A fitted model's guesses for known or invented materials (not simulated directly):

At the ML-r²SCAN level, ErPd2Si [Pnma] shows a shear modulus μ of 55 GPa.

At the ML-r²SCAN level, Y2AlGe [Amm2] shows a shear modulus μ of 57 GPa.

According to ML-r²SCAN, CrNi6Sn [P-6m2] has a shear modulus μ of 74 GPa.

According to ML-r²SCAN, Si2TeSe3 [C2] has a shear modulus μ of 17.8 GPa.

According to ML-r²SCAN, YZr9O20 [P1] has a shear modulus μ of 82 GPa.

According to ML-r²SCAN, MnRuZn2 [I4/mmm] has a shear modulus μ of 61 GPa.

According to ML-r²SCAN, NiSnSe [P213] has a shear modulus μ of 57 GPa.

According to ML-r²SCAN, Hf4PtCd [F-43m] has a shear modulus μ of 50 GPa.